Formula; Space group; Case; Functional; Result
Co2TeO6; P42/mnm, No. 136; (110) facet; an ML model of the study of adsorption in HSE06+D4 (starting from r2SCAN's structures); adsorption energy E_ads of OH calculated using HSE06 with the D4 dispersion correction 0.4 eV
lanthanum orthotellurate (La2TeO6); P321, No. 150; (10-10) facet; ML-RPBE; hydrogen adsorption energy calculated with the RPBE functional -0.4 eV
Ti4CaO8; P-1, No. 2; (112) facet; an ML model of the study of adsorption in HSE06+D4 (starting from r2SCAN's structures); adsorption energy E_ads of OH calculated using HSE06 with the D4 dispersion correction -1.1 eV
TlHSO4; P21/m, No. 11; (20-1) facet; an ML model of the study of adsorption in HSE06 (starting from r2SCAN's structures); hybrid-DFT (HSE06) adsorption energy for *O 3.5 eV
Pd2Mg3Sr2; C2/m, No. 12; (31-2) facet; ML-r2SCAN; r²SCAN adsorption energy of H -0.5 eV
Cu2PrSi; Cmcm, No. 63; (131) facet; an ML model of the study of adsorption in HSE06 (starting from r2SCAN+rVV10's structures); ΔE_ads(CO) at the HSE06 level -1.2 eV
NiInMn2Mg4Dy; Imm2, No. 44; (010) facet; ML-RPBE; sulfur adsorption energy calculated with the RPBE functional -2.5 eV
iron orthoniobate (FeNbO4); I-4m2, No. 119; (101) facet; an ML model of the study of adsorption in HSE06+D4 (starting from r2SCAN's structures); O* adsorption energy ΔE_ads (hybrid DFT, HSE06+D4) 3.5 eV
Y3Rh2Mg; R3m, No. 160; (01-15) facet; ML-BEEF-vdW, on RPBE's structures; H adsorption energy (BEEF-vdW) -0.7 eV
AlFe5B4; Pmmm, No. 47; (310) facet; an ML model of the study of adsorption in HSE06+D4 (starting from r2SCAN's structures); H* adsorption energy ΔE_ads (hybrid DFT, HSE06+D4) -0.7 eV
AgTi3Pd(AsO4)3; Imma; (010) surface; an ML model of the study of adsorption in HSE06+D4 (starting from r2SCAN+rVV10's structures); adsorption energy E_ads of CO calculated using HSE06 with the D4 dispersion correction -0.6 eV
Ti3C2; R-3c, No. 167; (01-12) facet; ML-RPBE; hydrogen adsorption energy calculated with the RPBE functional -0.9 eV
GaIrZr; P-62m, No. 189; (10-10) facet; ML-r2SCAN; ΔE_ads(NH3) at the r²SCAN level -1.3 eV
CuSb; Pmmm, No. 47; (010) facet; ML-r2SCAN; r²SCAN adsorption energy of H 0.3 eV
BaAg2SnSe2S2; C2; (310) surface; ML-RPBE; energy of adsorption of CO (GGA-RPBE) -0.3 eV
Ba8Ca4SmRh2Au4; P63/mmc; (0001) surface; an ML model of the study of adsorption in HSE06+D4 (starting from r2SCAN's structures); H* adsorption energy ΔE_ads (hybrid DFT, HSE06+D4) -0.7 eV